Ti$_3$C$_2$O [P6$_3$/mmc] by ML-DFT (r2SCAN) -> resistivity ρ at 300 K 37.9 micro-ohm cm
hafnium bismuth nitride Hf$_2$Bi$_2$N [I4/mmm] by ML-DFT (r2SCAN) -> resistivity ρ at 300 K 29.5 micro-ohm cm
lanthanum yttrium rhodium silicide LaYRh$_4$Si$_4$ [P4/mmm] by ML-DFT (PBEsol) -> resistivity ρ at 300 K 17.0 micro-ohm cm
Zr19Si20 [Cmcm] by ML-DFT (r2SCAN) -> resistivity ρ at 300 K 49 micro-ohm cm
tantalum tungsten nitride TaW$_2$N [P4/nmm] by ML-DFT (PBEsol) -> resistivity ρ at 300 K 12.3 micro-ohm cm
BaAg2GeTe4 [C2/m] by ML-DFT (r2SCAN) -> resistivity ρ at 300 K 101 micro-ohm cm
Hf$_{14}$Fe$_{35}$Si$_{21}$BiAu$_8$ [Cmc2$_1$] by ML-DFT (r2SCAN) -> resistivity ρ at 300 K 107 micro-ohm cm
Nd$_7$HfTi$_{10}$Nb$_7$B$_{50}$ [Cmmm] by ML-DFT (r2SCAN) -> resistivity ρ at 300 K 16.1 micro-ohm cm